amorphous Ge4Te75Se21 (at.%) | ML-r2SCAN+rVV10 (remark: a learned potential made the glass) | volumetric mass density 5.44 g/cm3
amorphous (Ta2O5)0.58(B2O3)0.42 | ML-r2SCAN+rVV10 (remark: a learned potential made the glass) | volumetric mass density 5.69 g/cm3
amorphous Y53Al28Zr19 oxide | ML-r2SCAN+rVV10 (remark: a learned potential made the glass) | volumetric mass density 4.77 g/cm3
amorphous Ge39Sn23Te25S13 | ML-r2SCAN+rVV10 (remark: a learned potential made the glass) | volumetric mass density 5.41 g/cm3
amorphous Cu71La29 oxide | ML-r2SCAN+rVV10 (remark: a learned potential made the glass) | volumetric mass density 5.97 g/cm3
amorphous (SiO2)0.639(Na2O)0.205(TiO2)0.157 | ML-r2SCAN+rVV10 (remark: a learned potential made the glass) | volumetric mass density 2.51 g/cm3
amorphous Co74Hf12La6B8 (at.%) | ML-r²SCAN (remark: a learned potential made the glass) | volumetric mass density 9.46 g/cm3
amorphous Ge51Ga33S16 oxide | ML-r2SCAN+rVV10 (remark: a learned potential made the glass) | volumetric mass density 3.85 g/cm3
amorphous In2O3–ZnO–Ga2O3 (73.9 mol% In2O3, 19.8 mol% ZnO, 6.3 mol% Ga2O3) | ML-r2SCAN+rVV10 (remark: a learned potential made the glass) | volumetric mass density 6.70 g/cm3
amorphous W56Ni36B8 | ML-r²SCAN (remark: a learned potential made the glass) | volumetric mass density 15.64 g/cm3
amorphous Si86La14 oxynitride with 22% N | ML-r2SCAN+rVV10 (remark: a learned potential made the glass) | volumetric mass density 3.15 g/cm3
amorphous Fe62Ga17Ni13N8 (at.%) | ML-r²SCAN (remark: a learned potential made the glass) | volumetric mass density 7.68 g/cm3
amorphous S50Al40Te10 | ML-r2SCAN+rVV10 (remark: a learned potential made the glass) | volumetric mass density 3.05 g/cm3
amorphous Si0.81W0.19O1.76N0.29 | ML-r2SCAN+rVV10 (remark: a learned potential made the glass) | volumetric mass density 3.37 g/cm3
amorphous Fe45Al16Co32Lu7 | ML-r²SCAN (remark: a learned potential made the glass) | volumetric mass density 7.76 g/cm3
amorphous Fe58Nb21W12B9 (at.%) | ML-r²SCAN (remark: a learned potential made the glass) | volumetric mass density 9.51 g/cm3